Surrogate-model predictions

formula, functional, remark, result
IrO2(100)–Ru(0001) interface, estimated r²SCAN+rVV10, "this method has passed no lab check, and failed one on pairs that react", separation work 3.38 J/m²
P63/mmc Ti(0001) on I-42d CdGeAs2(100), estimated r²SCAN+rVV10, this method failed a lab check: work of separation, ideal work of separation (W_sep) 3.22 J/m²
FeNi(001) [P4/mmm]/CoSn2(101) [I4/mcm] stack, estimated r²SCAN+rVV10, -, ideal work of separation (W_sep) 2.78 J/m²
P63mc MoN(10-10) on Pm-3m ZrRh3(110), estimated r²SCAN+rVV10, -, ideal work of separation (W_sep) 3.85 J/m²